Estimates for ideal, clean interfaces

tetragonal CaZnF<sub>4</sub>(001)/tetragonal Na<sub>2</sub>HgO<sub>2</sub>(001) stack
functional: ML-predicted r²SCAN+rVV10
work of separation: 0.4 J/m²

interface between RuAl(110) and rutile-structured SiO<sub>2</sub>(100)
functional: ML-predicted r²SCAN+rVV10
remark: this method failed a lab check: a work of adhesion's change between two substrates
work of separation: 0.5 J/m²

interface between Pd(001) and NiSi(011)
functional: ML-predicted r²SCAN+rVV10
remark: this method has passed no lab check, and failed one on pairs that react
work of separation: 4.3 J/m²

rhombohedral MgB<sub>9</sub>N(0001)/hexagonal MoS<sub>2</sub>(0001) stack
functional: ML-predicted r²SCAN+rVV10
work of separation: 0.7 J/m²